Machine-learning estimates, not calculations

{"compound": "cubic tantalum (110)/rhombohedral BiAlO3 (11-20) interface", "method": "ML-r2SCAN+rVV10", "remark": "this method failed a lab check: work of separation", "W_sep [J m⁻²]": 3.63}
{"compound": "monoclinic zinc diarsenide (100)/orthorhombic zinc monoantimonide (100) interface", "method": "ML-r2SCAN+rVV10", "W_sep [J m⁻²]": 0.7}
{"compound": "trigonal silicon ditelluride (0001)/trigonal Ba5Nb4O15 (0001) interface", "method": "ML-r2SCAN+rVV10", "remark": "this method failed a lab check: work of separation", "W_sep [J m⁻²]": 0.37}
{"compound": "Pnma Sb2Se3(100) on P4/nmm AgLaOS(102)", "method": "ML-r2SCAN+rVV10", "W_sep [J m⁻²]": 0.59}
{"compound": "hexagonal thallium (10-11)/cubic gallium antimonide (110) interface", "method": "ML-r2SCAN+rVV10", "remark": "this method failed a lab check: work of separation", "W_sep [J m⁻²]": 0.61}
{"compound": "tetragonal MnPd (001)/hexagonal Pt2B (0001) interface", "method": "ML-r2SCAN+rVV10", "W_sep [J m⁻²]": 3.81}
{"compound": "cubic gold (111)/hexagonal palladium silicide (11-21) interface", "method": "ML-r2SCAN+rVV10", "W_sep [J m⁻²]": 2.4}
{"compound": "cubic silicon (111)/rhombohedral AgScO2 (0001) interface", "method": "ML-r2SCAN+rVV10", "W_sep [J m⁻²]": 1.93}
{"compound": "cubic copper disulfide (100)/cubic magnesium stannide (111) interface", "method": "ML-r2SCAN+rVV10", "remark": "this method failed a lab check: work of separation", "W_sep [J m⁻²]": 1.03}
{"compound": "Im-3m Li(110) on P42/mnm CrO2(110)", "method": "ML-r2SCAN+rVV10", "W_sep [J m⁻²]": 3.44}
{"compound": "F-43m LiZnP(110) on R-3m SrZrN2(10-14)", "method": "ML-r2SCAN+rVV10", "W_sep [J m⁻²]": 0.94}
{"compound": "orthorhombic ZrPtGe (001)/tetragonal magnesium germanium phosphide (110) interface", "method": "ML-r2SCAN+rVV10", "remark": "this method failed a lab check: work of separation", "W_sep [J m⁻²]": 1.82}
{"compound": "hexagonal SrAg5 (0001)/cubic iridium (111) interface", "method": "ML-r2SCAN+rVV10", "W_sep [J m⁻²]": 3.16}
{"compound": "cubic LaNi2 (111)/cubic HoMg (100) interface", "method": "ML-r2SCAN+rVV10", "W_sep [J m⁻²]": 2.34}
{"compound": "cubic Mo3Ge (100)/cubic MgAg (100) interface", "method": "ML-r2SCAN+rVV10", "W_sep [J m⁻²]": 2.63}
{"compound": "cubic HfRu (110)/orthorhombic silver thiophosphate (100) interface", "method": "ML-r2SCAN+rVV10", "remark": "this method failed a lab check: work of separation", "W_sep [J m⁻²]": 2.24}
{"compound": "Fm-3m Cu(111) on Pm-3n Nb3Ge(111)", "method": "ML-r2SCAN+rVV10", "W_sep [J m⁻²]": 3.43}
{"compound": "cubic NdPt2 (100)/cubic calcium (100) interface", "method": "ML-r2SCAN+rVV10", "W_sep [J m⁻²]": 2.53}
{"compound": "cubic TbZn (100)/cubic gadolinium stannate (110) interface", "method": "ML-r2SCAN+rVV10", "remark": "this method failed a lab check: work of separation", "W_sep [J m⁻²]": 2.51}
{"compound": "Pnma Ni2Si(100) on Fm-3m YH2(110)", "method": "ML-r2SCAN+rVV10", "W_sep [J m⁻²]": 2.71}
{"compound": "rhombohedral RbNdSe2 (10-14)/tetragonal tellurium dioxide (101) interface", "method": "ML-r2SCAN+rVV10", "W_sep [J m⁻²]": 0.75}
{"compound": "rhombohedral strontium orthovanadate (0001)/rhombohedral La4Ti3O12 (01-12) interface", "method": "ML-r2SCAN+rVV10", "W_sep [J m⁻²]": 1.73}
{"compound": "tetragonal yttrium disilicide (001)/tetragonal platinum manganese (001) interface", "method": "ML-r2SCAN+rVV10", "W_sep [J m⁻²]": 4.25}
{"compound": "Pm-3n Nb3Pt(111) on Im-3m K(100)", "method": "ML-r2SCAN+rVV10", "W_sep [J m⁻²]": 1.15}
{"compound": "Fm-3m SnTe(100) on F-43m GaSb(100)", "method": "ML-r2SCAN+rVV10", "W_sep [J m⁻²]": 0.73}
{"compound": "rhombohedral RbErO2 (0001)/trigonal AgScSe2 (10-10) interface", "method": "ML-r2SCAN+rVV10", "W_sep [J m⁻²]": 0.34}
{"compound": "hexagonal lithium peroxide (0001)/trigonal SrZn2As2 (10-11) interface", "method": "ML-r2SCAN+rVV10", "W_sep [J m⁻²]": 0.9}
{"compound": "cubic terbium arsenide (100)/hexagonal YCu5 (10-10) interface", "method": "ML-r2SCAN+rVV10", "W_sep [J m⁻²]": 2.01}
{"compound": "cubic praseodymium dihydride (111)/orthorhombic BaCu2S2 (100) interface", "method": "ML-r2SCAN+rVV10", "remark": "this method failed a lab check: work of separation", "W_sep [J m⁻²]": 1.52}
{"compound": "Rh(111) on B-ended ZrB2(0001) (aluminium diboride structure)", "method": "ML-r2SCAN+rVV10", "remark": "this method has passed no lab check, and failed one on pairs that react", "W_sep [J m⁻²]": 5.38}
{"compound": "silicon carbide (111)A (F-43m)/hexagonal aluminum nitride (0001)A interface", "method": "ML-r2SCAN+rVV10", "W_sep [J m⁻²]": 4.77}
{"compound": "cubic PrCd (111)/cubic Pd3Sn (111) interface", "method": "ML-r2SCAN+rVV10", "W_sep [J m⁻²]": 2.77}